Estimates, from a fitted model

For each compound: ML-estimated formation energy [eV/at.]; ML-estimated Youngs modulus [GPa]; ML-estimated modulus of rigidity [GPa]
BaCaNb2O7 -3.2 156 61
Cl2IKO2 -1.0 18.7 7.2
AgCo0.25Mn0.75O2.06 (#194) -1.3 106 40.7
BiBr5S2W -0.60 21.9 8.6
Co2FeSi4Tm2 -0.71 215 84
MgNa4O3 -1.9 78 30.9
Ir2Tl 0.25 162 59
SZn2 -0.54 74 28.1